Neural-network predictions for real and hypothetical materials

1. fcc Sn, (100)-oriented surface: an ML model of the study of adsorption in HSE06+D4 (starting from r2SCAN+rVV10's structures) energy of adsorption of sulfur from D4-corrected HSE06 -0.32 eV